Output of a DFT surrogate (not first-principles results).

When antimony incorporated on the tellurium sublattice in Be₅Te₃Se₂ (I4̄m2) (optimal growth conditions for forming the defect) is calculated with ML-r2SCAN with HSE06 band edges (remark: further charges may be stable), the defect formation energy E^f for a mid-gap Fermi level is 0.58 eV. We ran an ML model of the study of a defect (r2SCAN+rVV10, against HSE06's band edges) on an interstitial hydrogen atom in HfGeSe₃ (R3̄) (remark: further charges may be stable) and found that its defect formation energy (DFE) with EF at the center of the band gap, under defect-favoring growth conditions is 1.25 eV. We ran ML-r2SCAN with HSE06 band edges on an interstitial hydrogen atom in Sr₂Sn (Pnma) (optimal growth conditions for forming the defect) (remark: further charges may be stable) and found that its defect formation energy E^f for a mid-gap Fermi level is 0.64 eV. When tin incorporated on the tellurium sublattice in Y₄N₂Te₃ (Pnna) is calculated with an ML model of the study of a defect (r2SCAN, against HSE06's band edges) (remark: further charges may be stable), the defect formation energy (DFE) with EF at the center of the band gap, under defect-favoring growth conditions is 1.68 eV. When Al on Sn's site in ZrSnS3 (Pnma) (in the growth that favours it most) is calculated with ML-r2SCAN+rVV10 with HSE06 band edges (remark: further charges may be stable), the defect formation energy E^f for a mid-gap Fermi level is 1.10 eV. When a tantalum interstitial in BaMnTaN₃ (C2/c) is calculated with an ML model of the study of a defect (r2SCAN, against HSE06's band edges) (remark: further charges may be stable), the defect formation energy (DFE) with EF at the center of the band gap, under defect-favoring growth conditions is 4.60 eV. We ran ML-r2SCAN with HSE06 band edges on lithium incorporated on the zinc sublattice in BaSrZn₂O₂Se₂ (P3m1) (optimal growth conditions for forming the defect) (remark: further charges may be stable) and found that its defect formation energy E^f for a mid-gap Fermi level is 0.41 eV. When niobium incorporated on the tungsten sublattice in tungsten(IV) sulfide (P6₃/mmc) (optimal growth conditions for forming the defect) is calculated with ML-r2SCAN+rVV10 with HSE06 band edges (remark: further charges may be stable), the defect formation energy E^f for a mid-gap Fermi level is -0.54 eV. When an interstitial hydrogen atom in trilithium tantalate (C2/c) (optimal growth conditions for forming the defect) is calculated with ML-r2SCAN with HSE06 band edges (remark: further charges may be stable), the defect formation energy E^f for a mid-gap Fermi level is 0.93 eV. We ran ML-r2SCAN with HSE06 band edges on a nickel-on-antimony antisite defect in Hf₃Ni₃Sb₄ (I4̄3d) (optimal growth conditions for forming the defect) (remark: further charges may be stable) and found that its defect formation energy E^f for a mid-gap Fermi level is 2.81 eV. We ran ML-r2SCAN with HSE06 band edges on zirconium incorporated on the lanthanum sublattice in LaMg₂NbN₄ (Pmn2₁) (optimal growth conditions for forming the defect) (remark: further charges may be stable) and found that its defect formation energy E^f for a mid-gap Fermi level is 0.63 eV. When an interstitial hydrogen atom in Cu₂CdSnSe₂S₂ (C2) is calculated with an ML model of the study of a defect (r2SCAN, against HSE06's band edges) (remark: further charges may be stable), the defect formation energy (DFE) with EF at the center of the band gap, under defect-favoring growth conditions is 1.29 eV. When interstitial O in SmVO4 (P21/c) (in the growth that favours it most) is calculated with ML-r2SCAN with HSE06 band edges (remark: further charges may be stable), the defect formation energy E^f for a mid-gap Fermi level is 2.37 eV. We ran ML-r2SCAN+rVV10 with HSE06 band edges on arsenic incorporated on the selenium sublattice in gallium monoselenide (R3m) (optimal growth conditions for forming the defect) (remark: further charges may be stable) and found that its defect formation energy E^f for a mid-gap Fermi level is 0.42 eV. We ran ML-r2SCAN with HSE06 band edges on arsenic incorporated on the germanium sublattice in GeSi₇ (P4̄3m) (optimal growth conditions for forming the defect) (remark: further charges may be stable) and found that its defect formation energy E^f for a mid-gap Fermi level is 0.23 eV. When boron incorporated on the germanium sublattice in CZGeS (I4̄) (optimal growth conditions for forming the defect) is calculated with ML-r2SCAN with HSE06 band edges (remark: further charges may be stable), the defect formation energy E^f for a mid-gap Fermi level is 0.46 eV.